Predictions of a model fitted to DFT for real and hypothetical materials (not simulated directly).

formula, symmetry, theory, static dielectric constant ε_0
B2O3, #220, ML-DFT (r2SCAN), 3.62